Approximate values: calculated results with some random noise added.

Result for a gallium–oxygen divacancy in β-gallia (remark: v_Ga–v_O can rearrange into a lower defect; at or just beyond a band edge in HSE06), approximate DFT (r2SCAN) level, transition level above valence band (-1/-3): about 3.54 eV.
With exchange and correlation described by approximate HSE06 with spin–orbit coupling, the electron barrier from the first layer into the second for the Zn0.875Cd0.125Se/ZnS0.5Te0.5 heterojunction on a (001) GaAs substrate is 0.6 eV.
The approximate DFT (r2SCAN) segregation energy (from the interior of GaAs) for F as an interstitial at the interface of GaAs on Ge(110) (1.46×10¹⁴ per cm²) is -0.14 eV.
Modelling Cd-vacancy-assisted migration of Cd-site In in cadmium telluride (CdTe) (singly negative) with approximate DFT (r2SCAN), one finds that the top of the highest hop in which the guest moves is about 1.57 eV.
Our approximate hybrid DFT (HSE06) estimate of the binding energy (positive if they attract) (As_N(0) + C_Ga(+1) → As_N–C_Ga(+1)) for a complex of a substitutional As impurity at the N site and a substitutional C impurity at the Ga site in gallium(III) nitride (GaN) (remark: As_N–C_Ga(+1) can rearrange into a lower defect; As_N–C_Ga can rearrange into a lower defect) is about 1.65 eV.
The short answer is that the approximate r2SCAN+rVV10 work of separation for a film of ZnF2(100) on AlInP2(112) [zincblende (110)] is about 1.4 J/m².
The approximate DFT (r2SCAN) value of the migration barrier (in all three dimensions) for interstitial Fe diffusion in zinc telluride (ZnTe) (singly positive, unpaired electrons: 3) (remark: The search reached its limit of time before it had tried every likely hop, so a lower path is likelier than usual) is 0.05 eV.
[approximate DFT (r2SCAN)] The segregation energy (from the interior of Si) for beryllium occupying Ge or Si lattice sites at the interface of Si0.75Ge0.25 on (110)-oriented silicon (0.6×10¹⁴ per cm²) (remark: the alloy is an ordered stand-in) is about -0.33 eV.
Our approximate hybrid DFT (HSE06) estimate of the binding energy (positive if they attract) (between neutral defects) for a complex of a substitutional Al impurity at the Hf site and an interstitial Cu atom in monoclinic hafnium dioxide is about 4.93 eV.
Based on approximate hybrid DFT (HSE06), the migration barrier (within the (0 0 1) plane) for B migration by the interstitial mechanism in GaN (P63mc, wurtzite, charge +3) is estimated at 1.35 eV.
For Hf3Al on an amorphous HfO2 substrate (remark: a learned potential made the glass), we find the approximate DFT (r2SCAN) unrelaxed work of separation to be 3.42 J/m².
The segregation energy per defect obtained with approximate HSE06 (Ansatz, on a learned potential's structure, coarse mesh) for a (10-11) ruthenium grain boundary with oxygen atoms occupying interstices 1 and 2 is about -1.85 eV.
According to approximate hybrid DFT (HSE06), the binding energy (positive if they attract) (between neutral defects) for Cd on Ga's site next to S on P's site in zinc-blende GaP (F-43m) equals about 3.4 eV.
The transition level below conduction band (-1/-2) that approximate hybrid DFT (HSE06) assigns to a complex of a substitutional Cu impurity at the Ga site and a Ga-on-As antisite in gallium(III) arsenide (GaAs) (remark: Cu_Ga–Ga_As can rearrange into a lower defect) is 0.8 eV.
Turning to F_i at the Ge/Si(110) heterointerface (0.8×10¹⁴ per cm²), the approximate DFT (r2SCAN) segregation energy (from the interior of Si) amounts to about 0.0 eV.
At the approximate LDA (Quantum ESPRESSO, on a learned potential's structure) level, the segregation energy per defect for the Ir Σ5(210) GB with Cl substituting for Ir at the expanded site is about -1.86 eV.
The approximate hybrid DFT (HSE06) metastable transition level below conduction band (0/-1) for a complex of a substitutional S impurity at the O site and a Zn monovacancy in zinc(II) oxide (ZnO) (remark: S_O–v_Zn can rearrange into a lower defect) is about 0.83 eV.
Here the electron barrier from the lower sheet into the upper for monolayer CF stacked on monolayer CdI2 is given by approximate r2SCAN+rVV10 with HSE06 band edges as about -0.68 eV.
